Rough figures, taken from calculations and perturbed at random

| formula | case | functional | remark | result |
|---|---|---|---|---|
| Hf0.5Zr0.5O2 in hafnia's polar orthorhombic form, with Hf and Zr in alternate (001) planes | Ta_Hf-H_i pair | approximate HSE06 | - | reaction energy gain for Ta_Hf(+1) + H_i(+1) → Ta_Hf–H_i(+2) -0.2 eV |
| wurtzite BeO | V_Be-V_Be pair | approximate HSE06 | v_Be–v_Be(+2) can rearrange into a lower defect; v_Be–v_Be can rearrange into a lower defect | binding energy (positive if they attract) (v_Be(+1) + v_Be(+1) → v_Be–v_Be(+2)) -0.21 eV |
| α-quartz SiO2 | Ga occupying one Si site in the first coordination shell of the Al_Si substitutional defect | approximate HSE06 | the host may rearrange around Al_Si–Ga_Si(+1) | pair binding energy at total charge +1 0.44 eV |
| wurtzite GaN | Fe substituting for Ga and B on the Ga sublattice side by side | approximate HSE06 | - | complex binding energy for total charge 0 0.61 eV |